# ML estimates for possibly hypothetical materials

trigonal MgTlLiCl6 in P-31c
functional: ML-r2SCAN+U
electron band mass: 0.85 m0

orthorhombic GaCa2AsTe5 in Cmc21
functional: ML-r2SCAN+rVV10
electron band mass: 0.262 m0

monoclinic C5F10P2O2 in P21/c
functional: ML-r2SCAN+rVV10
electron band mass: 6.6 m0

monoclinic Sb2O6S in C2/c
functional: ML-r2SCAN, without spin-orbit coupling, over all directions
electron band mass: 0.94 m0

trigonal AlLaN2 in P3121
functional: ML-r2SCAN+rVV10
electron band mass: 1.35 m0

monoclinic C6H4ClNSi in P21/c
functional: ML-r2SCAN+rVV10
electron band mass: 5.2 m0

monoclinic C14S4F8 in P21/c
functional: ML-r2SCAN+rVV10
electron band mass: 3.5 m0

orthorhombic InLiK2Sb2 in Ibam
functional: ML-r2SCAN+rVV10
electron band mass: 0.62 m0

monoclinic C7H4F2O2 in P21/c
functional: ML-r2SCAN+rVV10
electron band mass: 5.4 m0

C16H10Br12 in P-1
functional: ML-r2SCAN+rVV10
electron band mass: 3.0 m0

orthorhombic CdThLiBaRbTe5 in Cmcm
functional: ML-r2SCAN+rVV10
electron band mass: 0.64 m0

monoclinic AlMgCaLiS4 in Pc
functional: ML-r²SCAN
electron band mass: 0.52 m0

triclinic C14H14B2Cl2NiO8Mo4 in P-1
functional: ML-r2SCAN+rVV10
electron band mass: 15.1 m0

monoclinic NiTi2F8·6H2O in P21/c
functional: ML-r2SCAN+U+rVV10
electron band mass: 33 m0

Rb2ScNpTe4 in P2/m
functional: ML-r2SCAN+rVV10
electron band mass: 0.66 m0

triclinic Ge3MoSe6 in P-1
functional: ML-r²SCAN
electron band mass: 0.99 m0